Predictions of a model fitted to DFT for known or invented materials (not first-principles results).

crystal & space group & method & interband part of Im ε(ω) at a photon energy of 5 eV \\
\hline
TbMgZn12Ni & Amm2 & ML-r²SCAN & 4.66 \\
ZnCo2Ti & P4/mmm & ML-r²SCAN & 8.6 \\
Pd14SnO & P4/mmm & ML-r²SCAN & 5.40 \\
InZn2Y & Fm-3m & ML-r²SCAN & 5.70 \\
Fe2Ca3TlO8 & Pmm2 & ML-r²SCAN+U & 1.88 \\
Ca2CuNi7 & P-4m2 & ML-r²SCAN & 5.10 \\
BaGa7Si7Ge16P & Fmmm & ML-r²SCAN & 11.0 \\
SiPb3 & I-42m & ML-r²SCAN & 5.16 \\